Formula & Symmetry & Theory & Remark & Top optical phonon [cm⁻¹] \\
\hline
Ca2SnO4 & Pbam, orthorhombic & ML-r2SCAN meta-GGA & without LO-TO splitting & 622 \\
As4VO12 & P1, triclinic & ML-r²SCAN+U & without LO-TO splitting & 1005 \\
LiCdPb2Cl11 & Pc, monoclinic & ML-r²SCAN+rVV10 & without LO-TO splitting & 330 \\
LiSON & P21/m, monoclinic & ML-r²SCAN+rVV10 & without LO-TO splitting & 1595 \\
K2U2SnTe6 & C2/m, monoclinic & ML-r2SCAN meta-GGA & without LO-TO splitting & 156 \\
AlLaO3 & R-3c & ML-PBE0 & without LO-TO splitting & 756 \\
CuLaI2(I2) & Cm, monoclinic & ML-r2SCAN meta-GGA & without LO-TO splitting & 162 \\
Na3AgNb4O12 & Im-3, cubic & ML-HSE06 hybrid DFT & without LO-TO splitting & 882 \\
Ga3P9H4C2N30 & P4/mmm, tetragonal & ML-r²SCAN+rVV10 & without LO-TO splitting & 3315 \\
K2NaNi3H9 & R-3m, rhombohedral & ML-r2SCAN meta-GGA & without LO-TO splitting & 1747 \\
BaHf3Zr3O13 & P1, triclinic & ML-r2SCAN meta-GGA & without LO-TO splitting & 760 \\
BiNbO4 & I41/a & ML-r2SCAN meta-GGA & without LO-TO splitting & 803 \\
FeV3O9 & P-3m1 & ML-r2SCAN meta-GGA & without LO-TO splitting & 1033 \\
Ba3Hf2Tl4PbO10 & P-1 & ML-r²SCANh & without LO-TO splitting & 673 \\
KTl(SO4)2 & P-3 & ML-r2SCAN meta-GGA & without LO-TO splitting & 1252 \\
Sr4Hf2Re2Hg2SeS13 & P-1 & ML-r2SCAN meta-GGA & without LO-TO splitting & 405 \\